Surrogate-model predictions

According to estimated r2SCAN+rVV10, a film of orthorhombic TiGe2(111) on trigonal MgAl2C2(0001) (remark: this method failed a lab check: work of separation) has a work of interfacial separation of 1.15 J/m^2.
According to estimated r2SCAN+rVV10, a film of cubic MgSe(100) on kesterite-type Cu2ZnGeTe4(100) has a work of interfacial separation of 0.2 J/m^2.
According to estimated r2SCAN+rVV10, a film of Cu3Au-type HfIr3(100) on hexagonal Al5C3N(0001) (remark: this method failed a lab check: work of separation) has a work of interfacial separation of 3.32 J/m^2.
According to estimated r2SCAN+rVV10, I41/amd ScPO4(110) on C2/c CaAl4O7(110) has a work of interfacial separation of 1.88 J/m^2.
At the estimated r2SCAN+rVV10 level, a film of hexagonal YSF(0001) on trigonal La2O3(01-11) shows a work of interfacial separation of 1.4 J/m^2.
According to estimated r2SCAN+rVV10, Ir(001) on YAlO3(100) (orthorhombic perovskite structure) (remark: this method failed a lab check: a work of adhesion's change between two substrates) has a work of separation (WoS) of 1.57 J/m^2.
At the estimated r2SCAN+rVV10 level, B-ended HfB2(0001) covered by In(101) (remark: this method has passed no lab check, and failed one on pairs that react) shows a work of separation (WoS) of 2.31 J/m^2.
At the estimated r2SCAN+rVV10 level, Pm-3m FeCo(110) on P-3m1 Ni2In3(10-10) shows a work of interfacial separation of 2.91 J/m^2.
According to estimated r2SCAN+rVV10, a film of tetragonal V3B2(110) on rhombohedral RhF3(10-14) (remark: this method failed a lab check: work of separation) has a work of interfacial separation of 5.45 J/m^2.
At the estimated r2SCAN+rVV10 level, a film of cubic TaC(100) on tetragonal BaHI(001) (remark: this method failed a lab check: work of separation) shows a work of interfacial separation of 0.38 J/m^2.
At the estimated r2SCAN+rVV10 level, a film of hexagonal Tc(10-10) on orthorhombic AlInN2(110) [wurtzite (10-10)] (remark: this method failed a lab check: work of separation) shows a work of interfacial separation of 2.68 J/m^2.
According to estimated r2SCAN+rVV10, Fm-3m LuS(100) on Fm-3m YSb(100) has a work of interfacial separation of 0.88 J/m^2.
At the estimated r2SCAN+rVV10 level, a film of orthorhombic TiSi(210) on face-centered cubic Th(100) shows a work of interfacial separation of 2.42 J/m^2.
According to estimated r2SCAN+rVV10, a film of tetragonal SnO(001) on rhombohedral NaHoS2(10-11) has a work of interfacial separation of 0.3 J/m^2.
At the estimated r2SCAN+rVV10 level, a film of B1 CdO(100) on tetragonal FeF2(110) shows a work of interfacial separation of 1.01 J/m^2.
At the estimated r2SCAN+rVV10 level, Fm-3m Ir(110) on F-43m Li2AgSb(110) (remark: this method failed a lab check: work of separation) shows a work of interfacial separation of 3.17 J/m^2.